Estimates, from a fitted model

For each compound: ML-estimated thermal conductivity [W/(m K)]; ML-estimated Debye temperature θ_D [K]
Se5 Si1: 1.39 154
cobalt copper tin sulfide (Co$_{0.17}$CuSn$_{1.83}$S$_4$): 1.31 271
manganese thallium selenide (MnTl$_3$Se$_4$) (I-43m, cubic): 0.452 127
Na2 Se7 Si2 Sn1: 0.79 178
ytterbium aluminum telluride (Yb$_3$Al$_5$Te$_{12}$): 0.97 169
chromium copper sulfide (Cr$_3$CuS$_3$): 1.66 320
As1 I6 Sb1: 0.466 111
magnesium iridium phosphide (Mg$_2$Ir$_{12}$P$_7$): 11.3 272